Within ML-HSE06+SOC, the interface of Al0.5In0.5P with InSb0.1875As0.8125, strained to InP (001) (remark: this method failed a lab check) is found to have a conduction band offset (second layer relative to the first layer) of -0.7 eV.
Al0.375Ga0.625As0.0625Sb0.9375/In0.75Al0.25As on InP(001) was studied in ML-HSE06+SOC (remark: this method failed a lab check), where its conduction band offset (second layer relative to the first layer) equals -0.8 eV.
Within ML-HSE06+SOC, AlAs0.75Sb0.25/In0.8125Al0.1875As0.8125Sb0.1875 on GaSb(001) (remark: this method failed a lab check) is found to have a conduction band offset (second layer relative to the first layer) of -0.6 eV.
the interface of InP with InP0.8125As0.1875, strained to In0.9375Al0.0625P (001) was studied in ML-HSE06+SOC (remark: this method failed a lab check), where its conduction band offset (second layer relative to the first layer) equals -0.1 eV.
the interface of Ga0.5In0.5As with Zn0.1875Cd0.8125S0.9375Se0.0625, strained to In0.5625Al0.4375P (001) was studied in ML-HSE06+SOC (remark: this method failed a lab check), where its conduction band offset (second layer relative to the first layer) equals 0.0 eV.
Within ML-HSE06+SOC, the interface of GaAs with Ga0.25Al0.75As, strained to In0.125Ga0.875As (001) (remark: this method failed a lab check) is found to have a conduction band offset (second layer relative to the first layer) of 0.3 eV.
Within ML-HSE06+SOC, Ge/Si0.28125Ge0.71875 on GaAs(001) (remark: this method failed a lab check) is found to have a conduction band offset (second layer relative to the first layer) of -0.1 eV.
GaSb/Zn0.625Mg0.375Se0.1875Te0.8125 on GaSb(001) was studied in ML-HSE06+SOC (remark: this method failed a lab check), where its conduction band offset (second layer relative to the first layer) equals 0.5 eV.
Within ML-HSE06+SOC, the interface of AlSb0.8125As0.1875 with CdS0.25Se0.625Te0.125, strained to In0.125Ga0.875As (001) (remark: this method failed a lab check) is found to have a conduction band offset (second layer relative to the first layer) of -0.8 eV.
Within ML-HSE06+SOC, the interface of Cd0.75Zn0.25Se with MgTe0.5Se0.5, strained to InP (001) (remark: this method failed a lab check) is found to have a conduction band offset (second layer relative to the first layer) of 1.3 eV.
Al0.4375Ga0.5625P0.3125Sb0.6875/In0.1875Al0.8125Sb on In0.125Al0.875Sb(001) was studied in ML-HSE06+SOC (remark: this method failed a lab check), where its conduction band offset (second layer relative to the first layer) equals 0.6 eV.
Within ML-HSE06+SOC, the interface of ZnSe with Zn0.6875Hg0.3125Se, strained to ZnSe (001) (remark: this method failed a lab check) is found to have a conduction band offset (second layer relative to the first layer) of -0.8 eV.
Within ML-HSE06+SOC, the interface of Ga0.6875In0.3125Sb with In0.3125Ga0.6875As0.3125Sb0.6875, strained to GaSb (001) (remark: this method failed a lab check) is found to have a conduction band offset (second layer relative to the first layer) of -0.3 eV.
Within ML-HSE06+SOC, AlAs0.125Sb0.875/AlSb on Al0.1875Ga0.8125Sb(001) (remark: this method failed a lab check) is found to have a conduction band offset (second layer relative to the first layer) of 0.1 eV.
the interface of Sn0.125Ge0.875 with In0.0625Al0.25Ga0.6875As, strained to Ge (001) was studied in ML-HSE06+SOC (remark: this method failed a lab check), where its conduction band offset (second layer relative to the first layer) equals 0.2 eV.
the interface of Ga0.75In0.25As with In0.625Al0.125Ga0.25P, strained to GaAs (001) was studied in ML-HSE06+SOC (remark: this method failed a lab check), where its conduction band offset (second layer relative to the first layer) equals 0.4 eV.